Estimates, from a fitted model

Columns: ML-estimated bandgap [electron-volts]; ML-estimated Debye temperature [K]; ML-estimated modulus of rigidity [gigapascals]; ML-estimated highest phonon frequency [cm⁻¹]; ML-estimated Young's modulus [GPa]
CsSn0.83Ge0.17Br3: 1.9 135 8.2 143 21.6
Ga2MnSe6Si: 2.7 229 19.9 429 51
terbium cadmium sulfide (Tb2CdS4): 2.4 240 23.8 323 64
GeH24Pb3S2Se15: 2.1 166 6.8 2260 17.5
H2O10Sb4Se: 3.0 301 28.0 1744 71
RbTbMgTe3 (Cmcm): 2.0 161 13.2 215 32.6
Br2Cd3Te2 (I2_13): 2.4 137 10.4 192 28.0
KBa0.85Zn0.15PSe4: 2.7 170 10.4 444 25.9
Bi0.96Sb1.04Se2S: 0.73 185 18.9 253 46.7
Tl3VO4 (I-43m): 2.6 159 10.6 791 28.0
Al0.8952In0.0778Se: 2.4 233 17.1 449 42.5
CsGd0.95Pr0.05ZnTe3: 2.1 146 12.2 192 30.2
Ge2MgNa2S6: 3.0 261 14.0 467 37.0
Al3K3Se20Si7: 3.0 203 12.7 525 32.9
S4SiSn2: 2.3 214 14.6 559 35.1
MoO8SiY2: 3.6 493 59 986 156
rubidium praseodymium bromide (Rb3PrBr6): 5.0 126 6.2 171 16.1
europium erbium telluride (EuEr2Te4): 1.2 174 22.4 161 56
sodium gallium antimonide (Na6GaSb3): 0.8 213 10.6 238 26.3
Zn1.06Cu2.05Si0.1Ag0.02Ge0.86Se4: 1.4 266 28.3 342 74
C2N2NiO2: 3.4 385 27.0 2447 66
BrGaO3Sr2: 4.1 347 40.8 656 103
CdCuH7.68Tl0.32Cl4O4: 3.0 258 11.5 2693 30.1
rubidium cadmium gallium telluride (RbCd4Ga5Te12): 1.6 162 14.0 228 36.1
Bi3Se1.4S0.6NO11: 3.6 229 20.4 1284 52
ZnGa2O3.6S0.4: 4.1 447 51 714 138
cadmium nickel selenide (Cd0.992Ni0.008Se): 1.8 180 15.1 192 41.4
Bi4Br3O7P: 3.0 198 21.9 891 55
Cs0.25Ag4.75Se2Cl: 1.2 144 11.4 236 30.9
Cs3O32Ta9Te4: 3.7 316 49.8 945 129
strontium europium zinc phosphide (Sr0.85Eu0.15Zn2P2): 1.2 338 40.1 308 97
AlBaF2O3Rh: 2.3 378 45.7 798 118